crystal  space group  functional  ΔH_f [eV/atom]
LiGaSn7  P-43m  ML-r2SCAN+rVV10  0.0
monoclinic NiVSO5F4  C2/c, No. 15  ML-r2SCAN+U  -2.0
tetragonal Zn4W11  P4_2/mnm, No. 136  ML-r²SCAN  0.1
orthorhombic NiMn2Ti3Sb3  Imm2, No. 44  ML-r²SCAN  -0.5
Zr8AgAl2Sn4N4  Pm  ML-PBEsol  -1.0
triclinic SnGa7V7ZrHf8C8  P1, No. 1  ML-r²SCAN  -0.7
hexagonal Sn3Fe4Hf2  P-62m, No. 189  ML-r²SCAN  0.0
rhombohedral Sn3Cu3Ba6PSe16  R3c, No. 161  ML-HSE06  -1.2
hexagonal Co3La2O8  P6_3mc, No. 186  ML-r2SCAN+U  -2.1
monoclinic FeCeGe2  P2_1/m, No. 11  ML-r²SCAN  -0.5
La4Sb2PCo2  C2/m  ML-r2SCAN+rVV10  -1.0
tetragonal Mn4Sr7O15  I4/mmm, No. 139  ML-HSE06  -2.5